{"compound": "LuSe2", "space_group": "C2/m", "method": "ML-r2SCAN", "average lattice thermal conductivity κ_L at 300 K without isotope scattering (Boltzmann transport equation, r2SCAN) [W/(m K)]": 4.4}
{"compound": "Mn10Ga5Co3Rh2C5", "space_group": "P-1", "method": "ML-r2SCAN", "incompressibility [GPa]": 141}
{"compound": "monolayer HfS2 on Sc(0001)", "method": "ML-r2SCAN+rVV10", "work per unit area to rigidly separate the interface [J m-2]": 2.69}
{"compound": "monolayer α-In2Se3 (octahedral In down) on Ir(110)", "method": "ML-r2SCAN+rVV10 with HSE06 band edges", "remark": "this method failed a lab check", "n-SBH [eV]": -0.27}